{"formula": "FeHfO3", "sg": "Pnma", "xc": "ML-r2SCAN+U", "bulk modulus [GPa]": 197}
{"formula": "Sr6MoRh", "sg": "I4/mmm", "xc": "ML-r2SCAN", "bulk modulus [GPa]": 18.0}